## Li2CoMn3O8 (space group R-3m, rhombohedral)
ML-r2SCAN+U results
CBM effective mass: 1.56 m0

## TlFeHfF7 (space group Pnna, orthorhombic)
ML-r²SCAN results
CBM effective mass: 2.29 m0

## Na2TiS3 (space group P21/c, monoclinic)
ML-r²SCAN results
CBM effective mass: 1.93 m0

## EuYAl6(BO3)8 (space group C2, monoclinic)
ML-r²SCAN results
CBM effective mass: 27.6 m0

## LiSc(SeO3)2 (space group Pnma)
ML-r²SCAN results
CBM effective mass: 2.8 m0

## PbAlClO6 (space group R3, rhombohedral)
ML-r²SCAN results
CBM effective mass: 1.03 m0

## C12H10CoN4O6V2 (space group P-1, triclinic)
ML-r2SCAN+rVV10 results
CBM effective mass: 11.4 m0

## CaY4O7 (space group P41212)
ML-r²SCAN results
CBM effective mass: 0.66 m0

## CeThTi6O16 (space group Pm, monoclinic)
ML-r²SCAN results
CBM effective mass: 30 m0

## Cs2NaLuBr6 (space group Fm-3m, cubic)
ML-r2SCAN+rVV10 results
CBM effective mass: 1.06 m0

## BaAl2Sn4SO9 (space group I-4m2)
ML-r²SCAN results
CBM effective mass: 0.70 m0

## Rb2Sc2PaTe6 (space group C2/m, monoclinic)
ML-r2SCAN+rVV10 results
CBM effective mass: 1.65 m0

## PrSmS3 (space group Pnma)
ML-r2SCAN+rVV10 results
CBM effective mass: 0.48 m0

## Mg2TaO4 (space group Cc)
ML-r2SCAN+rVV10 results
CBM effective mass: 2.72 m0

## Ge2ZnO3 (space group Cmc21), carriers: electrons
ML-HSE06 with spin-orbit coupling where it matters, over all directions results
CBM effective mass: 0.82 m0

## HfH18C17O2 (space group P-1, triclinic)
ML-r2SCAN+rVV10 results
CBM effective mass: 7.5 m0

## ordered Rb0.5Na0.5DyO2 (space group R-3m, rhombohedral)
ML-r²SCAN results
CBM effective mass: 0.69 m0

## BaLaAlTiO6 (space group Pmmm, orthorhombic)
ML-r²SCAN results
CBM effective mass: 1.47 m0

## Tl2CeAg2Te4 (space group C2/m, monoclinic)
ML-r2SCAN+rVV10 results
CBM effective mass: 20.8 m0

## Pb(NH3)2Br2 (space group P3m1, trigonal)
ML-r2SCAN+rVV10 results
CBM effective mass: 0.51 m0

## Rb3LaPu2S6 (space group C2/m, monoclinic)
ML-r2SCAN+rVV10 results
CBM effective mass: 19.6 m0

## Li2SnS3 (space group Cmc21, orthorhombic)
ML-r2SCAN+rVV10 results
CBM effective mass: 0.58 m0

## CsMoO2F3 (space group Imma, orthorhombic)
ML-r²SCAN results
CBM effective mass: 5.2 m0

## C11H10ClNO3 (space group I4/mcm, tetragonal)
ML-r2SCAN+rVV10 results
CBM effective mass: 5.8 m0

## Tl2PaBr2I4 (space group C2/m, monoclinic)
ML-r2SCAN+rVV10 results
CBM effective mass: 6.1 m0

## Cs2Zr(IO3)6 (space group R-3, rhombohedral)
ML-r²SCAN results
CBM effective mass: 2.45 m0

## Bi2MgTe4 (space group C2/m, monoclinic)
ML-r2SCAN+rVV10 results
CBM effective mass: 0.250 m0

## ordered Mg0.25Hg0.5Cd0.25S (space group I-42m, tetragonal)
ML-r2SCAN+rVV10 results
CBM effective mass: 0.148 m0

## K5H3Se5O14 (space group C2/m)
ML-r²SCAN results
CBM effective mass: 2.55 m0

## Na2MnRh2S6 (space group C2/m, monoclinic)
ML-r²SCAN results
CBM effective mass: 2.47 m0

## Sr6NbO8 (space group P1, triclinic)
ML-r²SCAN results
CBM effective mass: 1.95 m0

## Nd2HfSe2O6 (space group P1, triclinic)
ML-r²SCAN results
CBM effective mass: 0.81 m0